Approximate values from a learned model (not calculations).

We ran ML-r2SCAN with HSE06 band edges on Ag on Ca's site in Ca2Al2Hf2O9 (Pbcn) (in the growth that favours it most) (remark: further charges may be stable) and found that its ΔH$_f$ (E$_F$ = E$_{VBM}$ + E$_g$/2) is 0.65 eV.